# Surrogate-model predictions for possibly hypothetical materials

amorphous Si66Sr34 oxynitride with 59% N was studied in ML-r2SCAN meta-GGA (remark: a learned potential made the glass), where its static dielectric constant equals 10.
Within ML-r2SCAN meta-GGA, a-Hf0.5Al0.22Zr0.21Si0.07O1.89 (remark: a learned potential made the glass) is found to have a static dielectric constant of 17.
a-B0.43Ga0.33La0.24O1.5 was studied in ML-r2SCAN meta-GGA (remark: a learned potential made the glass), where its static dielectric constant equals 11.
Within ML-r2SCAN meta-GGA, a-Si0.56Zr0.24Ca0.13B0.07O1.835 (remark: a learned potential made the glass) is found to have a static dielectric constant of 8.
a-Sn0.91B0.09O1.96 was studied in ML-r2SCAN meta-GGA (remark: a learned potential made the glass), where its static dielectric constant equals 14.
amorphous P27Te65Se8 was studied in ML-r2SCAN meta-GGA (remark: a learned potential made the glass), where its static dielectric constant equals 29.
amorphous Zr74Mg23Si3 oxide was studied in ML-r2SCAN meta-GGA (remark: a learned potential made the glass), where its static dielectric constant equals 21.
Within ML-r2SCAN meta-GGA, amorphous Si62Al31Y7 oxynitride with 39% N (remark: a learned potential made the glass) is found to have a static dielectric constant of 8.
Within ML-r2SCAN meta-GGA, amorphous Hf42Al31Si27 oxide (remark: a learned potential made the glass) is found to have a static dielectric constant of 11.
a-In0.56Al0.28Sn0.16O1.58 was studied in ML-r2SCAN meta-GGA (remark: a learned potential made the glass), where its static dielectric constant equals 14.
amorphous Si57B24Zr12Ti7 oxide was studied in ML-r2SCAN meta-GGA (remark: a learned potential made the glass), where its static dielectric constant equals 5.2.
amorphous Hf82La18 oxynitride with 20% N was studied in ML-r2SCAN meta-GGA (remark: a learned potential made the glass), where its static dielectric constant equals 22.
Within ML-r2SCAN meta-GGA, amorphous C42H42Si16 at 2.395 g/cm³ (remark: a learned potential made the glass) is found to have a static dielectric constant of 7.1.
a-Si0.17Se0.79S0.04 was studied in ML-r2SCAN meta-GGA (remark: a learned potential made the glass), where its static dielectric constant equals 6.7.
Within ML-r2SCAN meta-GGA, a-Si0.05Te0.56Se0.29S0.1 (remark: a learned potential made the glass) is found to have a static dielectric constant of 23.
a-Ti0.49In0.34Sn0.17O1.83 was studied in ML-r2SCAN meta-GGA (remark: a learned potential made the glass), where its static dielectric constant equals 21.